Rough figures, taken from calculations and perturbed at random

{"compound": "HfZrO4", "space_group": "Pc", "system": "Ga_Hf-La_Zr pair, an ordered alloy", "method": "approximate HSE06", "remark": "some electrons of Ga_Hf–La_Zr(-4) may be the host's own; the host may rearrange around Ga_Hf–La_Zr(-4)", "-2/-4 level, VBM-referenced [eV]": 5.23}
{"compound": "monoclinic HfO2", "system": "In at a site normally held by Hf and Sr at a site normally held by Hf on neighbouring sites", "method": "approximate HSE06", "remark": "the host may rearrange around In_Hf–Sr_Hf(-1)", "-1/-3 charge-state transition energy above the VBM [eV]": 1.49}
{"compound": "4H-SiC", "system": "nearest-neighbour configuration of C at an interstitial site and P substituting for Si", "method": "approximate HSE06", "transition level above valence band (+2/+1) [eV]": 0.8}
{"compound": "α-Al2O3", "system": "1NN complex of substitutional C on the O site with substitutional C on the O site", "method": "approximate HSE06", "remark": "C_O–C_O(+8) may not be converged; C_O–C_O(+6) may not be converged; the host may rearrange around C_O–C_O(+8); a level of C_O–C_O may be missing", "position of the +8/+6 level above the VBM [eV]": 0.23}